Predictions of a model fitted to DFT for known or invented materials (not simulated directly):

bilayer TiGeTe
functional: ML-r2SCAN+rVV10
remark: this method failed a lab check
reversible work of separation per unit interface area: 0.462 J/m^2

orthorhombic PbPd2TiO5 [No. 51]
functional: ML-r2SCAN
shear modulus μ: 42.8 GPa